Surrogate-model predictions

With ML-r²SCAN+rVV10, we obtain for a film of discandium carbide (0001) on CaSnF6(01-12) (remark: this method failed a lab check: work of separation) a W_sep of 4.59 J/m^2.